ML estimates.

Crystal & Space group & Case & Functional & Remark & Result \\
\hline
amorphous Al$_{27}$Te$_{29}$Se$_{44}$ (at.%) & - & - & an ML model of a learned potential & - & density (d) 4.4 g/cm³ \\
As1 F1 Sr1 Zn1 & P4/nmm & S replacing F, at the allowed chemical potentials that minimize its formation energy & ML-r2SCAN with HSE06 band edges & further charges may be stable & defect formation energy E^f for a mid-gap Fermi level 2.3 eV \\
sodium hexafluoroarsenate & R$\bar{3}$ & - & ML-r²SCAN & - & static dielectric constant κ 4.0 \\
cadmium selenide & P6$_3$/mmc & - & ML-r²SCAN & - & bulk modulus K 61 GPa \\
ordered Al$_{0.25}$Ga$_{1.75}$O$_3$ & P$\bar{1}$ & - & ML-r²SCAN & - & m$_h$* 4 m_e \\
As8 Ge4 W15 & I4/m & - & ML-r²SCAN & - & plasma frequency ω$_p$ 2.6 eV \\
Mn1 Ni1 Y1 Zn1 & Cm & - & ML-r²SCAN & - & plasma frequency ω$_p$ 2.9 eV \\
Be4 Te5 Zn1 & C2 & - & ML-r2SCAN+rVV10 & - & estimated bandgap energy 2.3 eV \\
amorphous Al0.6Sc0.4O1.5 on Si & - & - & ML-r2SCAN with hybrid band edges & a learned potential made the glass; this method failed a lab check & conduction band offset E$_c$(Al$_{0.6}$Sc$_{0.4}$O$_{1.5}$) − E$_c$(Si) 1.7 eV \\
Ge1 Mg4 Ni2 Se8 & I4/mmm & - & ML-r2SCAN+U & - & bulk modulus K 65 GPa \\
interface of GaN with Zn$_{0.75}$Cd$_{0.25}$O, pseudomorphic on GaN(0001) & - & - & ML-HSE06 + SOC & this method failed a lab check & conduction band offset E$_c$(Cd$_{0.25}$Zn$_{0.75}$O) − E$_c$(GaN) -0.9 eV \\
CdGeP & C2 & P vacancy & ML-r2SCAN+rVV10 with HSE06 band edges & further charges may be stable & (0/+) donor level above the valence band 0.4 eV \\